Surrogate-model predictions

formula, method, remark, separation work [J/m²]
B₂₇-TiB(001)/hexagonal LiO(101̄0), ML-r²SCAN+rVV10, this method failed a lab check: work of separation, 3.54
orthorhombic Ir₂Si(001)/columbite MgNb₂O₆(100), ML-r²SCAN+rVV10, this method failed a lab check: work of separation, 1.21
cubic LaSb(100)/rhombohedral Ti₂O₃(112̄0), ML-r²SCAN+rVV10, -, 1.43
tetragonal Nb₄N₅(100)/orthorhombic CaBr₂(010), ML-r²SCAN+rVV10, this method failed a lab check: work of separation, 1.21